Pr2Pt9Cu (P4/mmm, no. 123) by ML-DFT (r2SCAN) -> plasma energy 3.78 eV
Er2Co2Al (Immm, no. 71) by ML-DFT (r2SCAN) -> G 35.9 GPa